ML-DFT-r2SCAN predicts that tetragonal ScPtP in #109 has an E_coh of 5.70 eV atom⁻¹.

ML-DFT-r2SCAN gives tetragonal TbBiV2O8 in #119 an E_coh of 5.95 eV atom⁻¹.

ML-r2SCAN+rVV10 gives triclinic Y4CS2 in #2 an E_coh of 6.02 eV atom⁻¹.

ML-r2SCAN+rVV10 predicts that tetragonal Rb3KTe2 in #115 has an E_coh of 2.57 eV atom⁻¹.

ML-DFT-r2SCAN gives trigonal HfVGaN in #164 an E_coh of 5.71 eV atom⁻¹.

ML-DFT-r2SCAN predicts that Na4Zn2In5Cu6 in P-3m1 has an E_coh of 2.55 eV atom⁻¹.

ML-DFT-r2SCAN gives tetragonal Cu2ZrAu4Zn4 in #121 an E_coh of 3.23 eV atom⁻¹.

ML-DFT-r2SCAN gives triclinic ScHf2Mn9 in #1 an E_coh of 3.92 eV atom⁻¹.

ML-r2SCAN+rVV10 predicts that CaTh4As5 in Immm has an E_coh of 5.90 eV atom⁻¹.

ML-r2SCAN+rVV10 gives orthorhombic CsBa2PaS5 in #71 an E_coh of 5.15 eV atom⁻¹.

ML-DFT-r2SCAN gives tetragonal Tm5Ni2Au4 in #139 an E_coh of 4.82 eV atom⁻¹.

ML-DFT-r2SCAN predicts that In2TaO5 in P63/mmc has an E_coh of 5.40 eV atom⁻¹.

ML-r2SCAN+rVV10 predicts that Li4PCl5 in C2/m has an E_coh of 3.35 eV atom⁻¹.

ML-r2SCAN+rVV10 gives cubic Pt3NbSb4 in #215 an E_coh of 4.91 eV atom⁻¹.

ML-r2SCAN+rVV10 gives monoclinic BaSr3Ag4Bi4 in #10 an E_coh of 3.25 eV atom⁻¹.

ML-r2SCAN+rVV10 predicts that orthorhombic RbBa2YS4 in #65 has an E_coh of 5.04 eV atom⁻¹.

ML-DFT-r2SCAN predicts that NbMoSn4 in P63mc has an E_coh of 4.16 eV atom⁻¹.

ML-DFT-r2SCAN gives rhombohedral BaCuF6 in #166 an E_coh of 3.90 eV atom⁻¹.

ML-r2SCAN+rVV10 gives tetragonal Ba2Ag4SbSe3 in #115 an E_coh of 3.68 eV atom⁻¹.

ML-DFT-r2SCAN predicts that Ti3Cu2Mg in P4/mmm has an E_coh of 4.00 eV atom⁻¹.

ML-DFT-r2SCAN predicts that monoclinic Sc8Zr2In in #12 has an E_coh of 4.25 eV atom⁻¹.

ML-DFT-r2SCAN predicts that tetragonal LiBa2C3F in #127 has an E_coh of 5.20 eV atom⁻¹.

ML-DFT-r2SCAN gives orthorhombic Mg2Ag4B in #71 an E_coh of 2.95 eV atom⁻¹.

ML-DFT-r2SCAN predicts that rhombohedral Mg3Ir2H12 in #160 has an E_coh of 3.14 eV atom⁻¹.